Estimated by a model fitted to DFT

film of Fm-3m Pb(100) on Pnma SrCaSn(100) by surrogate r2SCAN+rVV10 (remark: this method failed a lab check: work of separation) → interfacial work of separation 0.93 J/m²
Li(110) on a PdCoO2(01−11) (delafossite type) substrate by surrogate r2SCAN+rVV10 (remark: this method has passed no lab check, and failed one on pairs that react) → interfacial work of separation 3.51 J/m²